Typical value at room temperature, ML-estimated shear modulus μ of Mg2Si0.44Sn0.55Bi0.0034P0.0066: 38.9 gigapascals